trigonal As4Ca5O15 (space group P-3m1, trigonal), C dopant on an O site by ML-r2SCAN with HSE06 band edges (remark: further charges may be stable) → (0/-) level relative to the valence band maximum 3.07 eV